According to ML-r2SCAN+rVV10, hexagonal NaCaBi (P-62m, No. 189) has a valence-band separation E_v1 − E_v2 of 0.149 eV.